CaZn2As2 (space group P-3m1) was studied in ML-r2SCAN, where its vibrational free energy (298 K) equals -29 meV/atom.
Within ML-HSE06, fluorine incorporated on the sulfur sublattice in Cd8Te7S (space group F-43m, #216) (remark: further charges may be stable) is found to have a transition level below conduction band (+1/0) of 0.0 eV.
Within ML-r²SCAN+rVV10, strontium indium nitride (Sr2InN) (space group Cmcm, #63) is found to have an interband ε2 (0.5 eV) of 9.
Within ML-r2SCAN, the Nb-Pd-Ag compound Nb6PdAg (space group I4/mmm, #139) is found to have an absorption of a small sphere in water (400 to 700 nm) of 12 μm²/μm³.
Within ML-r2SCAN, Ti4AuGeN2 (space group P-6m2, #187) is found to have a width of hyperbolic range of 0.00 eV.
the Cr-Fe-Al compound CrFe9Al2 (space group P4/mmm, #123) was studied in ML-r2SCAN, where its unscreened plasma energy of free electrons equals 3.2 eV.
Within ML-r2SCAN, the Sr-Rh-Sn compound Sr6RhSn2 (space group P-62m, #189) is found to have a wavelength (dip in reflectance) of 450 nm.
Within ML-r²SCAN+rVV10, Fe (110) in contact with InTaO4 (010) (remark: this method failed a lab check) is found to have a contact angle of 107 degrees.
Within ML-HSE06 with spin–orbit coupling, the In0.1875Ga0.8125N/In0.125Al0.25Ga0.625N interface on AlN(10−10) is found to have an estimated first layer's gap of 2.5 eV.
Within ML-r²SCAN with HSE06 band edges, fluorine incorporated on the oxygen sublattice in barium disilicate (space group C2/c, #15) (in the growth that favours it most) (remark: further charges may be stable) is found to have a formation energy with Fermi level at valence band top (charge 0) of 2.3 eV.
Sr4OF6 (space group P63mc, #186) was studied in ML-r2SCAN, where its electron mass (in the ab plane) equals 0.6 m_e.
BeS (space group F-43m) was studied in ML-r²SCAN+rVV10 shifted to the HSE06 gap, where its Abbe number equals 33.
strontium cobalt iridium oxide (SrCoIrO6) (space group P312, #149) was studied in ML-r²SCAN+U, where its size of the spin polarisation at Fermi level equals 61 %.
Within ML-r²SCAN+U, LaScVCr3O10 (space group P3m1) is found to have a highest longitudinal phonon frequency at gamma of 798 cm-1.
Within ML-r²SCAN+rVV10, scandium zinc tin selenide (Sc2ZnSnSe5) (space group Cmc21, #36) is found to have a hole density of states mass of 0.8 m_e.
Within ML-r²SCAN shifted to the HSE06 gap, Cd4SeS3 (space group I-42m, #121) is found to have a refractive index at 589 nm (across c) of 2.5.